## rhombohedral indium monoselenide (0001) covered by tantalum nitride (10-10) (P-62m)
ML-r²SCAN+rVV10 results
remark: this method failed a lab check
work of separation: 1.51 J/m^2

## monoclinic AlGa3N4 (010) [wurtzite (11-20)] covered by tetragonal Ga2AsP (001) [zincblende (100)]
ML-r²SCAN+rVV10 results
remark: this method failed a lab check
work of separation: 1.72 J/m^2

## tetragonal InGaAs2 (001) [zincblende (100)] covered by monoclinic zinc diarsenide (100)
ML-r²SCAN+rVV10 results
remark: this method failed a lab check
work of separation: 0.80 J/m^2

## rock-salt potassium hydride (110) covered by Heusler Co2FeSi (110), lattice match 4
ML-r²SCAN+rVV10 results
remark: this method failed a lab check
work of separation: 1.10 J/m^2

## monoclinic hexaindium heptasulfide (101) covered by monoclinic Lu2WO6 (001)
ML-r²SCAN+rVV10 results
remark: this method failed a lab check
work of separation: 0.91 J/m^2

## orthorhombic silicon diselenide (110) covered by hexagonal AuSn (10-11)
ML-r²SCAN+rVV10 results
remark: this method failed a lab check
work of separation: 0.29 J/m^2

## tetragonal germanium dioxide (100) covered by rhombohedral trinickel diselenide (10-11)
ML-r²SCAN+rVV10 results
remark: this method failed a lab check
work of separation: 0.44 J/m^2

## fcc aluminum (110) covered by tetragonal Ti5Si4 (001)
ML-r²SCAN+rVV10 results
remark: this method failed a lab check
work of separation: 2.82 J/m^2

## tetragonal copper aluminum diselenide (103) covered by tetragonal AlInAs2 (100) [zincblende (110)]
ML-r²SCAN+rVV10 results
remark: this method failed a lab check
work of separation: 1.15 J/m^2

## cubic gallium antimonide (110) covered by tetragonal molybdenum disilicide (001)
ML-r²SCAN+rVV10 results
remark: this method failed a lab check
work of separation: 1.40 J/m^2

## trigonal lanthanum oxysulfide (0001) covered by monoclinic xenon tetrafluoride (10-2)
ML-r²SCAN+rVV10 results
remark: this method failed a lab check
work of separation: 1.06 J/m^2

## tetragonal Ga2AsP (100) [zincblende (110)] covered by 413 MAX phase AlTi4N3 (0001)
ML-r²SCAN+rVV10 results
remark: this method failed a lab check
work of separation: 3.25 J/m^2